Machine-learning estimates, not calculations

Compound; Method; Remark; Work of separation [J/m²]
P42/nmc ZrO2(100) on Pbcn Rh2S3(001); estimated r²SCAN+rVV10; -; 0.8
Ni (001) on top of olivine-structured BeAl2O4 (101); estimated r²SCAN+rVV10; this method failed a lab check: a work of adhesion's change between two substrates; 1.6
I4/mmm Pt2Si(100) on Im-3m Nb(110); estimated r²SCAN+rVV10; -; 4.2
Cmcm VB(010) on I4/mmm Sr4As2O(001); estimated r²SCAN+rVV10; this method failed a lab check: work of separation; 1.4
Cmcm YSi(001) on P63/mmc Mg(0001); estimated r²SCAN+rVV10; -; 1.4
cubic ScNi2 (111) with a hexagonal Ho (0001) overlayer; estimated r²SCAN+rVV10; -; 3.5
orthorhombic FeB (110) with an orthorhombic ZrSi (111) overlayer; estimated r²SCAN+rVV10; -; 3.1
Fm-3m NdTe(100) on Fd-3m Ti2C(100); estimated r²SCAN+rVV10; -; 1.6
hexagonal NbN (10-10) with a cubic Na (100) overlayer; estimated r²SCAN+rVV10; -; 1.2
cubic SrMg (111) with a cubic Pt (111) overlayer; estimated r²SCAN+rVV10; -; 3.7
tetragonal Ta2B (101) with a cubic Al (100) overlayer; estimated r²SCAN+rVV10; -; 4.1
cubic RuSi (100) with a cubic PbS (100) overlayer; estimated r²SCAN+rVV10; -; 1.4